Crystal & Symmetry & System & Functional & Remark & Result \\
\hline
ScLaO$_4$ & No. 14 & - & ML-DFT (r2SCAN) & - & infrared intensity I$_{IR}$ of the strongest IR-active phonon 873 km/mol \\
Co$_2$Nb$_9$MnSi$_{15}$ & No. 5 & - & ML-DFT (r2SCAN) & - & net magnetization 0.002 μB per atom \\
monoclinic Si9H14BrAs & P2_1, #4 & - & ML-r²SCAN+rVV10 shifted to the HSE06 gap & - & direct absorption edge (α = 10 μm⁻¹) 4.02 eV \\
HfZn4SnGe2P8 & Pc & - & ML-hybrid DFT (HSE06) & - & estimated electronic band gap E$_g$ with SOC included 1.56 eV \\
FeYBa$_2$Te$_5$ & No. 36 & - & ML-DFT (r2SCAN) & - & largest longitudinal piezoelectric voltage constant 55 mV m/N \\
RbInTePt & No. 71 & - & ML-r²SCAN+rVV10 & - & vibrational free energy at 50 K 16.0 meV/atom \\
Pd2NbAl & P4/mmm & - & ML-DFT (r2SCAN) & - & elastic stiffness C13 161 GPa \\
CuPd(110)/orthorhombic perovskite-structured SrHfO$_3$(001) interface & - & - & ML-r²SCAN+rVV10 & - & interfacial distance 1.90 angstrom \\
Al$_2$SiO$_5$ & No. 62 & H$_{i}$, in the growth environment that most promotes this defect & ML-r²SCAN with HSE06 band edges & further charges may be stable & E$_f$(q = 0, E$_F$ = E$_{VBM}$) 3.38 eV \\
C8H8Br2CdO2S2 & P-1 & - & ML-r²SCAN+rVV10 shifted to the HSE06 gap & - & Abbe number V$_d$ 19.6 \\
SnGa$_6$Sr$_2$O$_{13}$ & No. 139 & at T = 300 K & ML-DFT (r2SCAN) & - & 90% quantile of the κ$_L$-weighted phonon frequency distribution 307 cm⁻¹ \\
GaAl4As5 & Imm2 & - & ML-r²SCAN+rVV10 & - & largest gap in the vibrational density of states (VDOS) 53 cm⁻¹ \\